Machine-learning estimates, not calculations

Formula; Theory; Remark; Result
Fm-3m Cu(100) on I4/mmm Ba2ZrO4(001); ML-predicted r2SCAN+rVV10; this method failed a lab check: work of separation; work per unit area to separate the interface into two free surfaces 0.9 J/m2
film of cubic ZnAl2O4(100) on tetragonal Si3Ge(110) [diamond structure (100)]; ML-predicted r2SCAN+rVV10; -; work per unit area to separate the interface into two free surfaces 2.5 J/m2
film of hexagonal Ti(10-10) on cubic NaCl(100); ML-predicted r2SCAN+rVV10; this method failed a lab check: work of separation; work per unit area to separate the interface into two free surfaces 0.7 J/m2
film of hexagonal MoN(10-10) on orthorhombic AgCuS(010); ML-predicted r2SCAN+rVV10; this method failed a lab check: work of separation; work per unit area to separate the interface into two free surfaces 1.9 J/m2
film of hexagonal TiB2(0001) on rhombohedral Sr2NI(0001); ML-predicted r2SCAN+rVV10; this method failed a lab check: work of separation; work per unit area to separate the interface into two free surfaces 0.9 J/m2
Pm-3m YAg(111) on Fm-3m La(111); ML-predicted r2SCAN+rVV10; -; work per unit area to separate the interface into two free surfaces 1.9 J/m2
film of tetragonal VNi3(112) on tetragonal TiAl3(112); ML-predicted r2SCAN+rVV10; -; work per unit area to separate the interface into two free surfaces 4.3 J/m2
P-3m1 TiSe2(0001) on Pn-3m Cu2O(111); ML-predicted r2SCAN+rVV10; this method failed a lab check: work of separation; work per unit area to separate the interface into two free surfaces 0.8 J/m2
Pb(001)/B-terminated VB2(0001) interface; ML-predicted r2SCAN+rVV10; this method has passed no lab check, and failed one on pairs that react; reversible work per unit area to separate the interface into two free surfaces 1.5 J/m2
film of rhombohedral Pt3Te4(0001) on hexagonal WC(10-10); ML-predicted r2SCAN+rVV10; -; work per unit area to separate the interface into two free surfaces 1 J/m2
F-43m CdTe(110) on Fm-3m Rb2O(110); ML-predicted r2SCAN+rVV10; -; work per unit area to separate the interface into two free surfaces 0.9 J/m2
P63/mmc Ti3Al(0001) on P63/mmc WSe2(0001); ML-predicted r2SCAN+rVV10; this method failed a lab check: work of separation; work per unit area to separate the interface into two free surfaces 1.2 J/m2
film of TiSi2(001) [Fddd] on tetragonal AlInAs2(100) [zincblende (110)]; ML-predicted r2SCAN+rVV10; this method failed a lab check: work of separation; work per unit area to separate the interface into two free surfaces 1.5 J/m2
film of cubic Ir(100) on cubic CdF2(110); ML-predicted r2SCAN+rVV10; this method failed a lab check: work of separation; work per unit area to separate the interface into two free surfaces 1.2 J/m2
CuPd(110) on InTaO4(010) (wolframite structure); ML-predicted r2SCAN+rVV10; this method failed a lab check: a work of adhesion's change between two substrates; reversible work per unit area to separate the interface into two free surfaces 1.5 J/m2
film of orthorhombic NiGe(101) on rhombohedral KLuS2(10-14); ML-predicted r2SCAN+rVV10; this method failed a lab check: work of separation; work per unit area to separate the interface into two free surfaces 1 J/m2
film of hexagonal Mg(0001) on rhombohedral KPrS2(0001); ML-predicted r2SCAN+rVV10; this method failed a lab check: work of separation; work per unit area to separate the interface into two free surfaces 0.2 J/m2
P63/mcm Ta5N6(0001) on Pbcn W2C(010); ML-predicted r2SCAN+rVV10; -; work per unit area to separate the interface into two free surfaces 3.2 J/m2
film of hexagonal AuSn(10-10) on cubic RbCl(100); ML-predicted r2SCAN+rVV10; this method failed a lab check: work of separation; work per unit area to separate the interface into two free surfaces 0.2 J/m2
Pd(001) on Al-ended V2AlC(0001) (211 MAX structure); ML-predicted r2SCAN+rVV10; this method has passed no lab check, and failed one on pairs that react; reversible work per unit area to separate the interface into two free surfaces 4.9 J/m2
film of cubic Li3Sb(111) on hexagonal BaAgP(11-20); ML-predicted r2SCAN+rVV10; -; work per unit area to separate the interface into two free surfaces 0.9 J/m2
film of tetragonal Pd4Se(100) on bcc W(110); ML-predicted r2SCAN+rVV10; -; work per unit area to separate the interface into two free surfaces 4.9 J/m2
R32 Ni3S2(10-11) on I4/mcm Mo2B(211); ML-predicted r2SCAN+rVV10; -; work per unit area to separate the interface into two free surfaces 3.1 J/m2
film of half-Heusler TmNiSb(110) on half-Heusler HoNiSb(110); ML-predicted r2SCAN+rVV10; -; work per unit area to separate the interface into two free surfaces 2.9 J/m2